Machine-learning estimates, not calculations

compound, symmetry, system, method, migration barrier [eV]
Ge, Fd-3m, "Ca migration by the vacancy mechanism, diamond-cubic, on Ge's site, paired with a vacancy of Ge, charge +2", ML-predicted r²SCAN, 1.7
bixbyite yttrium oxide, Ia-3, "As_{i} diffusion, q = +1", ML-estimated r²SCAN, 1.11
hexagonal boron nitride, P63/mmc, "Ru_{i} diffusion, q = +2", ML-predicted HSE06, 0.69
niobium, -, diffusion of the Ge_{Nb}-V_{Nb} complex, ML-predicted r²SCAN, 1
3C-silicon carbide, F-43m, "diffusion of the Cr_{C}-V_{C} complex, q = +1", surrogate r²SCAN, 6
polar orthorhombic hafnium oxide, Pca21, "S_{i} diffusion, q = 0", surrogate r²SCAN, 0.97
InP, F-43m, "Cu migration by the vacancy mechanism, zinc-blende, on In's site, paired with a vacancy of In, charge -5", ML-predicted r²SCAN, 1.9
rutile germanium dioxide, P42/mnm, "diffusion of the I_{O}-V_{O} complex, q = +3", estimated r²SCAN, 2.82
TiO2, I41/amd, "As migration by the vacancy mechanism, anatase, on O's site, paired with a vacancy of O, charge +1", ML-estimated r²SCAN, 2.2
rock-salt titanium carbide, Fm-3m, diffusion of the Te_{C}-V_{C} complex, surrogate r²SCAN, 5.49
LaAlO3, R-3c, "Fe migration by the interstitial mechanism, rhombohedral, charge 0", estimated r²SCAN, 1.28
zircon-type ZrSiO4, I41/amd, "Pt_{i} diffusion, q = +2", ML-estimated HSE06, 1.09